ML-r2SCAN predicts that Ta4RePt2 in P4/nmm has an incompressibility of 259 GPa. ML-r2SCAN gives the (110) surface plane of TlScW₂O₈ in P2/c, monoclinic a surface energy σ of 0.46 J/m^2.